Estimates from a network trained on simulations for real and hypothetical materials

[ML-HSE06 + spin-orbit coupling] junction between InP0.4375As0.5625 and Ga0.125Al0.875Sb, strained to In0.0625Ga0.9375As (110) (remark: this method failed a lab check): conduction-band edge of the second layer above that of the first layer = 0.30 eV
[ML-HSE06 with spin-orbit coupling where it matters] KNa2YCl6 (R3, no. 146), carriers: both: conduction-band effective mass = 8.2 m₀
[ML-DD-RSH-CAM] CuBeGaSe3 (Cm, no. 8), N-on-Se substitution (remark: further charges may be stable): ε(0/1-) − Ev = 0.25 eV
[ML-r2SCAN+rVV10] SrAu2BiSb(100) slab (P21/m, no. 11): work function = 4.05 eV
[ML-r2SCAN+U, with HSE06's ε∞] Ca9Cu4Ni27O40 (P-1, no. 2): static relative permittivity = 12.7
[ML-HSE06 hybrid DFT] Ca3BrF5 (Cmmm, no. 65): estimated VBM–CBM gap = 6.49 eV
[ML-r2SCAN+rVV10] P21/m TiS3(10-1) on P42/mnm TiO2(110) (remark: this method failed a lab check): work per unit area to separate the interface into two free surfaces = 0.39 J/m2
[ML-r2SCAN meta-GGA] Sc2TaIr5As2(111) slab (P4/mbm, no. 127): surface energy σ = 1.50 J/m2